Estimates, from a fitted model

# ML-estimated energy gap [eV]; ML-estimated bulk modulus [GPa]
Mg0.02Ga1.98O3 is 5.02 187
Ca3MgGeN4 is 2.90 105
Hf0.5MoW0.5Se4 is 1.08 49.5
Li0.1Zn0.9Si1.2Ga0.8N3 is 4.33 199
Ga2P4Sr3 is 1.61 53
Rb14Mg2O9 [P-3] is 2.67 31.0
SnGa2S is 0.96 60
PdO0.6S0.4 is 0.92 145
EuO2 is 2.31 167
Bi0.81In1.19S3 is 1.42 40.4
LaCaC2O6F is 6.46 89
Cs2Pd0.98Co0.02Cl6 is 1.92 12.1
Ca0.8Co0.2O is 3.20 124
EuTlSbS3 is 1.40 29.1
Zn3Yb2O7 is 3.39 146
Sn0.94Ge0.06O is 1.59 35.0